formula	space group	theory	second-order elastic constant C44 [GPa]
PaInHgPoRu2	I4/mmm	ML-DFT-r2SCAN	16.6